# Output of a DFT surrogate for real and hypothetical materials

CaCdSe2 (calcium cadmium selenide) [Pmn21], (0 1 0) slab by ML-r²SCAN+rVV10 -> surface energy σ 0.5 J/m2
LaPdGa intermetallic [Pnma], pair of Ga_Pd and Pd_Ga antisite defects, charge: 0 by ML-r2SCAN -> formation energy of a close antisite pair 0.6 eV